Surrogate-model predictions

{"formula": "Y5Si3(10-10) covered by Cs(110)", "xc": "ML-estimated r2SCAN+rVV10", "work per unit area to separate the interface into two free surfaces [J/m²]": 0.7}
{"formula": "Au(111) covered by β-Co(100)", "xc": "ML-estimated r2SCAN+rVV10", "work per unit area to separate the interface into two free surfaces [J/m²]": 3.3}
{"formula": "K2PtCl6(100) covered by TaP(001)", "xc": "ML-estimated r2SCAN+rVV10", "remark": "this method failed a lab check: work of separation", "work per unit area to separate the interface into two free surfaces [J/m²]": 2}
{"formula": "Pt2Ge(10-10) covered by WB(001)", "xc": "ML-estimated r2SCAN+rVV10", "work per unit area to separate the interface into two free surfaces [J/m²]": 3.6}
{"formula": "Ir2Si(001) covered by HoTl(100)", "xc": "ML-estimated r2SCAN+rVV10", "work per unit area to separate the interface into two free surfaces [J/m²]": 4.2}
{"formula": "body-centered cubic W(110) covered by Ta3B2(111)", "xc": "ML-estimated r2SCAN+rVV10", "work per unit area to separate the interface into two free surfaces [J/m²]": 5.6}
{"formula": "Ir2P(100) covered by VTc(100)", "xc": "ML-estimated r2SCAN+rVV10", "work per unit area to separate the interface into two free surfaces [J/m²]": 6}
{"formula": "Ag2ZnSnS4(001) covered by MgAu(110)", "xc": "ML-estimated r2SCAN+rVV10", "remark": "this method failed a lab check: work of separation", "work per unit area to separate the interface into two free surfaces [J/m²]": 1}
{"formula": "hexagonal GaN(10-10) covered by FePt(001)", "xc": "ML-estimated r2SCAN+rVV10", "remark": "this method failed a lab check: work of separation", "work per unit area to separate the interface into two free surfaces [J/m²]": 2.6}
{"formula": "KHoS2(0001) covered by rhombohedral Al2O3(0001)", "xc": "ML-estimated r2SCAN+rVV10", "work per unit area to separate the interface into two free surfaces [J/m²]": 0.8}
{"formula": "Ca4Bi2O(001) covered by Mo3Si(110)", "xc": "ML-estimated r2SCAN+rVV10", "remark": "this method failed a lab check: work of separation", "work per unit area to separate the interface into two free surfaces [J/m²]": 1.6}
{"formula": "Pm-3m KZnF3(100) on P63/mmc WSe2(0001)", "xc": "ML-estimated r2SCAN+rVV10", "work per unit area to separate the interface into two free surfaces [J/m²]": 0.4}
{"formula": "film of Hf(0001) on YSi(111)", "xc": "ML-estimated r2SCAN+rVV10", "remark": "this method has passed no lab check, and failed one on pairs that react", "reversible work per unit area to separate the interface into two free surfaces [J/m²]": 2.8}
{"formula": "I4/m Ta4N5(001) on Fm-3m PaN(100)", "xc": "ML-estimated r2SCAN+rVV10", "work per unit area to separate the interface into two free surfaces [J/m²]": 3.1}
{"formula": "R-3 CrGeTe3(0001) on P63/mmc InSe(0001)", "xc": "ML-estimated r2SCAN+rVV10", "work per unit area to separate the interface into two free surfaces [J/m²]": 0.3}
{"formula": "AlAs(110) covered by Pb2O3(100)", "xc": "ML-estimated r2SCAN+rVV10", "work per unit area to separate the interface into two free surfaces [J/m²]": 1.6}